Machine-learning estimates, not calculations

HfO2 (Pca21), nearest-neighbor pair of Re substituting for Hf and F substituting for O; ML-estimated HSE06 (remark: shallow levels aren't counted); +4/+3 thermodynamic level (from VBM) 1.97 eV
α-Al2O3, In on Al's site next to interstitial N; ML-predicted HSE06 (remark: shallow levels aren't counted); location of ε(-1/-3) above the valence band edge 7.96 eV